Calculated results with some random noise added

* cubic gallium phosphide, oxygen at the phosphorus position paired with oxygen at the phosphorus position: approximate DFT-HSE06 binding energy (positive if they attract) (O_P(+1) + O_P(+1) → O_P–O_P(+2)) -0.19 eV
* monoclinic zirconia, yttrium at the zirconium position paired with carbon at the oxygen position: approximate DFT-HSE06 binding energy (positive if they attract) (between neutral defects) 3.1 eV
* α-quartz SiO2 in P3221, S on O's site next to interstitial F: approximate DFT-HSE06 (remark: F_i can rearrange into a lower defect) binding energy (positive if they attract) (between neutral defects) 2.32 eV
* 2H-aluminum nitride, aluminum monovacancy paired with beryllium at the aluminum position: approximate DFT-HSE06 (remark: Be_Al–v_Al can rearrange into a lower defect; v_Al can rearrange into a lower defect) binding energy (positive if they attract) (Be_Al(-1) + v_Al(-2) → Be_Al–v_Al(-3)) -0.41 eV
* 4H-SiC in P63mc, Mg on Si's site next to O on C's site: approximate DFT-HSE06 binding energy (positive if they attract) (Fermi level at the valence band's top) 1.59 eV
* zinc-blende indium phosphide in F-43m, #216, selenium at the phosphorus position paired with phosphorus on the indium site: approximate DFT-HSE06 binding energy (positive if they attract) (Fermi level at the conduction band's bottom) 0.72 eV
* zinc-blende gallium arsenide in F-43m, #216, nitrogen at the arsenic position paired with indium at the gallium position: approximate DFT-HSE06 binding energy (positive if they attract) (Fermi level at mid-gap) 0.21 eV
* zinc-blende boron nitride, sulfur at the nitrogen position paired with carbon at the boron position: approximate DFT-HSE06 (remark: C_B–S_N can rearrange into a lower defect) binding energy (positive if they attract) (C_B(0) + S_N(+1) → C_B–S_N(+1)) 1.06 eV
* wurtzite GaN in P63mc, Si on Ga's site next to interstitial N: approximate DFT-HSE06 binding energy (positive if they attract) (Si_Ga(+1) + N_i(+1) → Si_Ga–N_i(+2)) -0.69 eV
* HfZrO4 in Pc, Ta on Hf's site next to Y on Hf's site, an ordered alloy: approximate DFT-HSE06 (remark: some electrons of Ta_Hf–Y_Hf(-5) may be the host's own; Ta_Hf–Y_Hf(-5) may not be converged; some electrons of Ta_Hf(-4) may be the host's own) binding energy (positive if they attract) (Ta_Hf(-4) + Y_Hf(-1) → Ta_Hf–Y_Hf(-5)) -0.18 eV
* monoclinic hafnium oxide, fluorine interstitial paired with aluminum at the hafnium position: approximate DFT-HSE06 (remark: Al_Hf–F_i can rearrange into a lower defect; F_i can rearrange into a lower defect) binding energy (positive if they attract) (Al_Hf(-1) + F_i(-1) → Al_Hf–F_i(-2)) 0.39 eV
* rutile (titanium dioxide), hydrogen interstitial paired with an oxygen monovacancy: approximate DFT-HSE06 (remark: sensitive to the host's soft mode; the atom fills the vacancy) binding energy (positive if they attract) (v_O(0) + H_i(0) → v_O–H_i(0)) 0.48 eV